Formula; Space group; Theory; Result
orthorhombic Cs2Ga2O4Se2Ti; Pmc21; ML-r2SCAN+rVV10 shifted to the HSE06 gap; ideal PCE at 0.5 μm absorber thickness (direct transitions only) 0.3 %
orthorhombic CuInZr; Pnma; ML-r²SCAN; α_s (opaque sample) 47.4 %